Machine-learning estimates, not calculations

Formula  Functional  Remark  Work of separation [J/m²]
Fm-3m Co2FeAl(110) on F-43m LiZnN(110)  estimated r2SCAN+rVV10  this method failed a lab check: work of separation  2.16
body-centered tetragonal indium (110) grown on cubic potassium chloride (100)  estimated r2SCAN+rVV10  this method failed a lab check: work of separation  0.23
hexagonal hafnium (0001) grown on δ-Ni<sub>2</sub>Si (101)  estimated r2SCAN+rVV10  -  4.61
P42/nmc Zn3P2(001) on P-43m Cu3NbSe4(100)  estimated r2SCAN+rVV10  -  0.85
CuAu(101) on GaN(11−20) (wurtzite structure)  estimated r2SCAN+rVV10  this method failed its lab check  1.42
tetragonal titanium trialuminide (112) grown on orthorhombic zinc silicon nitride (010)  estimated r2SCAN+rVV10  this method failed a lab check: work of separation  2.53
orthorhombic barium hydride (100) grown on monoclinic protactinium oxytribromide (10-1)  estimated r2SCAN+rVV10  -  0.66
hcp lutetium (10-10) grown on MAX-phase Zr<sub>2</sub>InN (0001)  estimated r2SCAN+rVV10  -  3.02
tetragonal tantalum dioxide (110) grown on A-type neodymium oxide (01-11)  estimated r2SCAN+rVV10  this method failed a lab check: work of separation  1.95
cubic LiZn (110) grown on B2 HoRh (110)  estimated r2SCAN+rVV10  -  2.22
hexagonal Yb<sub>3</sub>Si<sub>5</sub> (10-11) grown on cubic copper(I) iodide (110)  estimated r2SCAN+rVV10  this method failed a lab check: work of separation  0.99
Pt(001) on OsO2(110) (rutile structure)  estimated r2SCAN+rVV10  this method has passed no lab check, and failed one on pairs that react  2.08